{"compound": "Y5Ir4Ge", "space_group": "Pna21", "method": "ML-DFT (r2SCAN)", "formation energy [eV per atom]": -0.89}